These calculated values have been blurred a little, so none is exact.

Our approximate r2SCAN+rVV10 with HSE06 band edges estimate of the barrier height for holes going from MgAl<sub>2</sub>Se<sub>4</sub> to arsenene for arsenene on MgAl2Se4 (remark: this method failed a lab check: barrier for holes) is about -0.02 eV.
Entry for a TiNBr/SnS heterobilayer (remark: unreliable, as it has next to no gap; this method failed a lab check: barrier for holes): approximate r2SCAN+rVV10 with HSE06 band edges barrier height for holes going from SnS to TiNBr = about 0.9 eV.
Result for a WSTe/phosphorene heterobilayer (remark: this method failed a lab check: barrier for holes), approximate r2SCAN+rVV10 with HSE06 band edges level, barrier height for holes going from phosphorene to WSTe: -0.69 eV.
With exchange and correlation described by approximate r2SCAN+rVV10 with HSE06 band edges, the barrier height for holes going from HfS<sub>2</sub> to HfNI for a HfNI/HfS<sub>2</sub> heterobilayer (remark: this method failed a lab check: barrier for holes) is about -1.7 eV.
For ZrS3 on Cu2WS4 (remark: this method failed a lab check: barrier for holes), approximate r2SCAN+rVV10 with HSE06 band edges gives the barrier height for holes going from Cu<sub>2</sub>WS<sub>4</sub> to ZrS<sub>3</sub> as 0.3 eV.
With the approximate r2SCAN+rVV10 with HSE06 band edges functional, the barrier height for holes going from GaSe to phosphorene for a phosphorene/GaSe heterobilayer (remark: this method failed a lab check: barrier for holes) works out to about -0.73 eV.
Property: barrier height for holes going from PtS<sub>2</sub> to CaI<sub>2</sub>; system: a CaI<sub>2</sub>/PtS<sub>2</sub> heterobilayer (remark: this method failed a lab check: barrier for holes); approximate r2SCAN+rVV10 with HSE06 band edges value: 0.45 eV.
For the barrier height for holes going from Sb<sub>2</sub>Te<sub>3</sub> to PbI<sub>2</sub> of a PbI<sub>2</sub>/Sb<sub>2</sub>Te<sub>3</sub> heterobilayer (remark: this method failed a lab check: barrier for holes), approximate r2SCAN+rVV10 with HSE06 band edges yields about 2.06 eV.
In the case of a HfNBr/PtSe<sub>2</sub> heterobilayer (remark: this method failed a lab check: barrier for holes), the barrier height for holes going from PtSe<sub>2</sub> to HfNBr from approximate r2SCAN+rVV10 with HSE06 band edges is 1.52 eV.
This section concerns a ZrSSe/ZrSe<sub>2</sub> heterobilayer (remark: this method failed a lab check: barrier for holes), whose barrier height for holes going from ZrSe<sub>2</sub> to ZrSSe in approximate r2SCAN+rVV10 with HSE06 band edges is about 1.26 eV.
